ML-r2SCAN+rVV10 gives Fm-3m ZrN(100) on Pnnm FeSe2(010) (remark: this method failed a lab check) an ideal work of separation (W_sep) of 1.70 J m-2.

ML-r2SCAN+rVV10 gives Ibam Ba2ZnAs2(010) on R-3m LaCuO2(01-12) (remark: this method failed a lab check) an ideal work of separation (W_sep) of 0.68 J m-2.

ML-r2SCAN+rVV10 gives a Na2Te(110)/BaZrO3(110) junction (remark: this method failed a lab check) an ideal work of separation (W_sep) of 0.87 J m-2.

ML-r2SCAN+rVV10 gives an InPO4(011)/GaAs(100) junction (remark: this method failed a lab check) an ideal work of separation (W_sep) of 1.16 J m-2.

ML-r2SCAN+rVV10 predicts that a Ni(100)/Rh2P(110) junction (remark: this method failed a lab check) has an ideal work of separation (W_sep) of 4.08 J m-2.

ML-r2SCAN+rVV10 predicts that a Cr2AlC(0001)/CaMg2N2(0001) junction (remark: this method failed a lab check) has an ideal work of separation (W_sep) of 1.70 J m-2.

ML-r2SCAN+rVV10 gives a PbS(100)/Rb2SnCl6(111) junction (remark: this method failed a lab check) an ideal work of separation (W_sep) of 0.28 J m-2.

ML-r2SCAN+rVV10 gives P-1 HfZrO4(001) [baddeleyite (001)] on Pbca PdS2(001) (remark: this method failed a lab check) an ideal work of separation (W_sep) of 0.56 J m-2.

ML-r2SCAN+rVV10 predicts that a ZrPtGe(001)/HfB12(110) junction (remark: this method failed a lab check) has an ideal work of separation (W_sep) of 3.62 J m-2.

ML-r2SCAN+rVV10 gives a BaCu2O2(001)/BP(110) junction (remark: this method failed a lab check) an ideal work of separation (W_sep) of 0.85 J m-2.

ML-r2SCAN+rVV10 predicts that a Li(110)/Gd3GaO6(110) junction (remark: this method failed a lab check) has an ideal work of separation (W_sep) of 1.29 J m-2.

ML-r2SCAN+rVV10 predicts that a FePt(100)/GaVO4(10-10) [P3_121] junction (remark: this method failed a lab check) has an ideal work of separation (W_sep) of 1.82 J m-2.